Estimated by a model fitted to DFT

{"compound": "zinc-blende silicon carbide", "system": "Nb-for-Si substitution adjacent to a Mg-for-Si substitution", "method": "ML-HSE06", "complex binding energy (positive = bound) for Fermi energy at mid-gap [eV]": 1.22}
{"compound": "monoclinic hafnia", "space_group": "No. 14", "system": "F interstitial adjacent to the Cu interstitial", "method": "ML-HSE06", "complex binding energy (positive = bound) for neutral pair from neutral constituents [eV]": 4.36}